ML-r²SCAN gives monoclinic YMgZn11 [C2/m] an interband part of Im ε(ω) at a photon energy of 1 eV of 46.4.

ML-r²SCAN gives YPt2Ga [P63/mmc] an interband part of Im ε(ω) at a photon energy of 1 eV of 32.2.

ML-r²SCAN predicts that monoclinic Y2IrZn [P21/m] has an interband part of Im ε(ω) at a photon energy of 1 eV of 38.8.

ML-r²SCAN gives Y3MgTeIr2Zn2 [Amm2] an interband part of Im ε(ω) at a photon energy of 1 eV of 35.8.

ML-r²SCAN predicts that tetragonal CaRh2As2 [P4/nmm] has an interband part of Im ε(ω) at a photon energy of 1 eV of 37.1.

ML-r²SCAN gives MgCu4Ag [F-43m] an interband part of Im ε(ω) at a photon energy of 1 eV of 26.8.

ML-r²SCAN predicts that Ba2MgSc [Fm-3m] has an interband part of Im ε(ω) at a photon energy of 1 eV of 26.2.

ML-r²SCAN gives tetragonal TaW2ReAs [P4/nmm] an interband part of Im ε(ω) at a photon energy of 1 eV of 33.0.

ML-r2SCAN+rVV10 gives Sr8InBi5As3 [P1] an interband part of Im ε(ω) at a photon energy of 1 eV of 5.45.

ML-r²SCAN predicts that rhombohedral AuSn2Sb [R3m] has an interband part of Im ε(ω) at a photon energy of 1 eV of 60.

ML-r²SCAN gives RhCu2Au [I4/mmm] an interband part of Im ε(ω) at a photon energy of 1 eV of 40.6.

ML-r²SCAN gives trigonal Ca3Rh4Sn2Ni2 [P-3m1] an interband part of Im ε(ω) at a photon energy of 1 eV of 32.6.